ML-r2SCAN+rVV10 predicts that an orthorhombic AlGaN2(100) [wurtzite (11-20)]/cubic TaN(100) junction (remark: this method failed a lab check) has a work of separation W_sep of 2.83 J m⁻².

ML-r2SCAN predicts that ScAu2 intermetallic (I4/mmm) has an ωp of 4.69 eV.

ML-r2SCAN+U gives the cobalt magnesium nickel fluoride CoMgNiF6 (C2/c) a hole effective mass of 23.2 m_e.

ML-r2SCAN gives the cesium lanthanum osmium silicide CsLaOs4Si4 (P4/mmm) a formation energy from the elements of -0.46 eV per atom.

ML-r2SCAN with hybrid band edges predicts that amorphous Ti0.9Mg0.1O1.9 on monolayer MoS2 (remark: a learned potential made the glass; this method failed a lab check) has a CBO (Ti0.9Mg0.1O1.9 relative to MoS2) of 0.59 eV.

ML-r2SCAN predicts that amorphous Si₆₆C₂₀H₁₄ (2.322 g/cm3) (remark: a learned potential made the glass) has a DC dielectric constant of 14.9.

ML-r2SCAN gives the (010) surface of Ca10Pt3Rh3 (Pmmm) a surface energy γ of 0.73 J m⁻².

ML-RPBE gives the (001) facet of calcium boride CaB2 (P2/m) an energy of hydrogen adsorption with the revised Perdew–Burke–Ernzerhof (RPBE) functional of -0.67 eV.

ML-r2SCAN predicts that YAg deposited on Si(001), with segregated O has an interfacial energy per unit area (γ_int) of -1.36 J m⁻².

ML-r2SCAN gives CoAl deposited on InAlP2(001) an interfacial energy per unit area (γ_int) of 1.16 J m⁻².

ML-r2SCAN predicts that Rb2Ba4Pa3Re2AsN12 (P-1) has a me* of 2.15 m_e.

ML-r2SCAN+rVV10 gives amorphous Si75Zn25 oxide (remark: a learned potential made the glass) a Young's modulus of 61 GPa.

ML-r2SCAN+rVV10 predicts that amorphous Bi71Ta29 oxide (remark: a learned potential made the glass) has an E_form of -1.97 eV per atom.

ML-r2SCAN+rVV10 predicts that Ge2Se5 (P41212) has a me* of 0.78 m_e.

ML-r2SCAN gives crystalline Ti3AlC4 on amorphous HfO2 (remark: a learned potential made the glass) an ideal work of separation with unrelaxed surfaces of 3.55 J m⁻².

ML-PBEsol gives the calcium gallium silicide Ca7Ga7Si15 (P21/c) a bulk modulus B of 66 GPa.